# ML estimates for real and hypothetical materials

Ba3Ge2N2 in P21/m was studied in ML-r²SCAN+rVV10, where its zero-point energy correction equals 34.4 meV per atom.

Within ML-r2SCAN, YRh2Ag in P4/mmm is found to have a Re(ε) at 633 nm of 3.6.

Within ML-r²SCAN+rVV10, C₁₄H₁₂N₂O₂ in P2₁/c, no. 14 is found to have an average volume per atom of 9.04 Å3/atom.

Within ML-r2SCAN, SrDy₁₆HfSe₇S₂₀ in Cm, no. 8 is found to have a volumetric mass density of 5.89 g/cm³.

Sn₄SeO₃ in P2₁2₁2₁, no. 19 was studied in ML-DD-r²SCANH with spin-orbit coupling, where its lowest direct band-to-band transition energy minus band gap in DD-r2SCANH equals 0.121 eV.

Within ML-r²SCAN+U shifted to the HSE06 gap, Co₃NbN₈ in Cc, no. 9 is found to have an index of refraction at 589 nm of 3.99.

Cs₂Sb₄O₁₁ in C2/m, no. 12 was studied in ML-r²SCAN shifted to the HSE06 gap, where its Abbe value equals 37.0.

SrB2C2 in P4/mbm was studied in ML-r2SCAN, where its elastic stiffness C11 equals 408 GPa.

BaCuAu₁₁ in C2/m, no. 12 was studied in ML-r2SCAN, where its estimated band gap with SOC equals 0.00 eV.

Within ML-r²SCAN+rVV10, Lu₂GeS₄ in Pnma, no. 62 is found to have an estimated a_V (lowest direct gap) of 2.65 eV.

TiScRh₄ in F4̄3m, no. 216 was studied in ML-r2SCAN, where its ε_2 at 3 eV excluding the intraband (Drude) term equals 17.4.

CuNbSe2 in P63mc was studied in ML-r²SCAN+rVV10, where its D(E_F) equals 0.0397 per eV per atom.